Provenance: each value below was estimated by a machine-learned model emulating the named method, and none was calculated or measured. Some random noise has been added.

Evaluating the pair binding energy for the 1NN complex of the Hf_i defect with interstitial vanadium in Ge (remark: all defects neutral) with ML-HSE06 gives 2.28 eV.
As for a single C interstitial added to the dopant-decorated vacancy Si3V in germanium (remark: all defects neutral), the stepwise interstitial binding energy with ML-HSE06 comes out at 5.2 eV.
The ML-HSE06 data give the complex binding energy (sum of the two neutral formation energies minus that of the neutral pair) for the Si vacancy adjacent to Re occupying one Ge site in SiGe, ordered as zinc blende (the real alloy is random) as 2.0 eV.
Modelling a single Cr atom replacing Si paired with a single Sr atom replacing Ge at nearest-neighbour distance in SiGe, ordered as zinc blende (the real alloy is random) (remark: all defects neutral) with ML-HSE06, one finds that the pairwise binding energy is 2.1 eV.
For a complex of Co on a host lattice site and a single Fe interstitial at nearest-neighbour separation in Si, the association energy (energy released on pairing, with all species neutral) at the ML-HSE06 level of theory is 1.97 eV.
According to ML-HSE06, the interstitial trapping energy (energy before capture minus energy after, neutral charge states throughout) for a vacancy whose nearest neighbours include three B in silicon after capturing interstitial Cl equals about 5.3 eV.
The predicted pair dissociation energy (energy needed to split the neutral pair into isolated neutral defects) for an extra W atom between lattice sites with an interstitial C atom as its nearest neighbour in SiGe, ordered as zinc blende (the real alloy is random), using ML-HSE06, is 1.55 eV.
Modelling the Cl_Ge substitutional defect directly beside the Na-on-Ge substitution in Ge (Fd-3m) (remark: all defects neutral) with ML-HSE06, one finds that the pair binding energy is about 3.5 eV.
ML-HSE06 predicts the neutral-interstitial binding energy for an interstitial B atom held at the Ge2V complex in silicon to be 6.9 eV.
ML-HSE06 defect-pair binding energy (all species neutral, positive for attraction) for Zr occupying one Ge site paired with a single Pt interstitial at nearest-neighbour distance in SiGe: 2.68 eV.
